Estimates for ideal, clean interfaces

| formula | method | remark | work of separation [J/m^2] |
|---|---|---|---|
| Sr(111) deposited on Al-terminated Nb2AlC(0001) | ML-predicted r2SCAN+rVV10 | this method has passed no lab check, and failed one on pairs that react | 1.72 |
| film of orthorhombic Pt3Ge2(001) on tetragonal TiGa3(101) | ML-predicted r2SCAN+rVV10 | - | 2.34 |
| film of trigonal Ho2O2Se(01-11) on cubic GaP(110) | ML-predicted r2SCAN+rVV10 | - | 0.7 |
| Im-3m Li(100) on Fm-3m TbAs(100) | ML-predicted r2SCAN+rVV10 | - | 1.42 |
| Ni(001) deposited on W5Si3(101) | ML-predicted r2SCAN+rVV10 | this method has passed no lab check, and failed one on pairs that react | 4.62 |
| film of orthorhombic LaYO3(100) on cubic KH(100) | ML-predicted r2SCAN+rVV10 | - | 0.6 |
| Fm-3m PbS(100) on Pnnm In4Se3(010) | ML-predicted r2SCAN+rVV10 | - | 0.26 |
| film of tetragonal IrO2(110) on orthorhombic Ga(001) | ML-predicted r2SCAN+rVV10 | - | 2.29 |
| P63/mmc Ta3AlC2(0001) on R-3 SbI3(01-12) | ML-predicted r2SCAN+rVV10 | this method failed a lab check: work of separation | 2.29 |
| I41/amd TiO2(101) on P2/c GdTaO4(001) | ML-predicted r2SCAN+rVV10 | - | 1.22 |
| film of orthorhombic PtSi(100) on rhombohedral NiS(11-20) | ML-predicted r2SCAN+rVV10 | - | 1.67 |
| film of cubic Al(100) on rhombohedral BaSnF6(11-20) | ML-predicted r2SCAN+rVV10 | this method failed a lab check: work of separation | 0.35 |